ML-r2SCAN+rVV10 gives C13H18F2BiN4O in P1 a CBM effective mass of 7 m₀.